Machine-learning estimates, not calculations

Calculations on Hf on Ga's site next to Sr on Ga's site in wurtzite GaN in P63mc with surrogate HSE06 yield a stabilization energy of the pair in Hf_Ga(+1) + Sr_Ga(0) → Hf_Ga–Sr_Ga(+1) of 0.23 eV.

With ML-estimated HSE06, we obtain for a complex of a Cl atom occupying a C site and Re substituting for C in 3C-SiC a binding energy, neutral complex from neutral partners of 0.76 eV.

Calculations on the 1NN complex of the W_Hf substitutional defect with the Li_i defect in monoclinic HfO2 with estimated HSE06 yield a binding energy for E_F pinned at the host's own trapped hole's level of -0.2 eV.